A fitted model's guesses for possibly hypothetical materials:

At the ML-r2SCAN with HSE06 band edges level, Hf2Ni on Si(110), with segregated Ti (remark: this method failed a lab check) shows an n-type Schottky barrier height of 0.36 eV.
At the ML-r2SCAN+rVV10 level, amorphous Na–Sn–Si–O (24.7 at.% Na, 15.1 at.% Sn, 5.9 at.% Si and 54.3 at.% O) (remark: a learned potential made the glass) shows a formation energy relative to the pure elements of -2.09 eV per atom.
According to ML-HSE06, HgCdTe2 [I-42d] has a formation energy of -0.42 eV per atom.
According to ML-r2SCAN with HSE06's shift, amorphous BaBSe (atomic ratio Ba:B:Se = 35:16:49) (remark: a learned potential made the glass; this method failed a lab check) has an estimated Tauc bandgap Eg of 2.71 eV.
According to ML-r2SCAN, Li6PdH8 [Fm-3m] has an unscreened plasma frequency of 3.80 eV.
At the ML-HSE06 level, AgRuAs2O7 [C2] shows an estimated band-gap energy of 2.01 eV.
At the ML-r2SCAN with HSE06's shift level, amorphous NbTeS (atomic ratio Nb:Te:S = 31:37:32) (remark: a learned potential made the glass; this method failed a lab check) shows an estimated Tauc bandgap Eg of 1.32 eV.
According to ML-r2SCAN, La3Y2Mg5C5N15 [C2/c] has a static relative permittivity of 18.3.
According to ML-r2SCAN, Sr4Hf4O11 [P1] has an ion-clamped dielectric constant of 5.35.
At the ML-r2SCAN level, Pd3B(131) surface [C2/m] shows a vacuum work function of 4.93 eV.
At the ML-r2SCAN+rVV10 with HSE06 band edges level, the beryllium fluoride (10-10) (P3_121)/copper gallium diselenide (110) (I-42d) heterointerface shows a band offset VBM(BeF2) − VBM(CuGaSe2) of -6.34 eV.
At the ML-r2SCAN level, the (10-11) surface of Mg3Ta3Al11Ni [R-3m] shows a surface energy per unit area of 1.40 J/m².
At the ML-r2SCAN+rVV10 level, amorphous Si–P–Al–O (17.7 at.% Si, 10.6 at.% P, 3.9 at.% Al and 67.8 at.% O) (remark: a learned potential made the glass) shows a volumetric mass density of 2.32 g/cm3.
At the ML-r2SCAN level, LiAl2NbN4(10-2) surface [P2_1] shows a surface energy per unit area of 1.79 J/m².
At the ML-r2SCAN level, Co3Al2Ge4 [P-3m1] shows a formation energy of -0.15 eV per atom.
At the ML-r2SCAN+rVV10 level, the molybdenum (110)/calcium titanate (001) interface (remark: this method failed a lab check) shows a W_sep of 1.95 J/m².
According to ML-HSE06, amorphous GaSiSe (atomic ratio Ga:Si:Se = 14:9:77) (remark: a learned potential made the glass) has an estimated Eg (without band tails) of 2.06 eV.
At the ML-r2SCAN with HSE06 band edges level, WN on GaN(10-10) (remark: this method failed a lab check) shows an n-type Schottky barrier height of 0.70 eV.
At the ML-HSE06 level, AlTiSbO6 [P4_2nm] shows an ion-clamped dielectric constant of 4.31.
At the ML-r2SCAN level, KCdAsO4(21-31) surface [R-3] shows a surface energy per unit area of 0.51 J/m².
At the ML-r2SCAN level, amorphous Si–Ti–O (25.7 at.% Si, 7.7 at.% Ti and 66.7 at.% O) (remark: a learned potential made the glass) shows an energy of formation (E_form) of -2.94 eV per atom.
At the ML-HSE06 level, Ga8Al8SbAs8P7 [P1] shows a formation energy of -0.52 eV per atom.
According to ML-r2SCAN+rVV10, a film of 4H silicon carbide (11-20) on gallium oxide (0001) (R-3c) (remark: this method failed a lab check) has a W_sep of 2.17 J/m².
At the ML-r2SCAN+rVV10 level, KCrHfS4 [P2/m] (remark: without LO-TO splitting) shows an ω_max(Γ) of 355 cm^-1.
According to ML-r2SCAN with HSE06 band edges, Gd5Si3 in contact with 3C-SiC (110) (remark: this method failed a lab check; 4f levels left out) has an n-type Schottky barrier height of 0.57 eV.
At the ML-r2SCAN+rVV10 with HSE06 band edges level, the zinc metastannate (11-20) (R3c)/magnesium bromide (0001) (P-3m1) heterointerface, fit 2 shows a band offset VBM(ZnSnO3) − VBM(MgBr2) of -0.58 eV.
At the ML-r2SCAN and r2SCAN+rVV10 level, PtTe7Se32 [P1] shows a static relative permittivity of 15.5.
According to ML-r2SCAN, the (0001) surface of Ba2MgGe6O6N6 [R-3] has an ionization potential (IP) of 4.36 eV.
At the ML-r2SCAN level, Na4YSb3Se8 [R-3m] shows an effective mass of electrons of 0.275 mₑ.
At the ML-r2SCAN level, amorphous CrMgTiH (atomic ratio Cr:Mg:Ti:H = 67:4:4:25, ρ = 2.795 g/cm³) (remark: a learned potential made the glass) shows a low-frequency dielectric constant of 15.6.
At the ML-PBEsol level, TiBeC [P6_3/mmc] shows a ρ(300 K) of 9.0 μΩ-cm.
At the ML-r2SCAN+rVV10 level, amorphous Hf–Ca–Zr–O (24.6 at.% Hf, 7.1 at.% Ca, 3.9 at.% Zr and 64.3 at.% O) (remark: a learned potential made the glass) shows a formation energy relative to the pure elements of -3.68 eV per atom.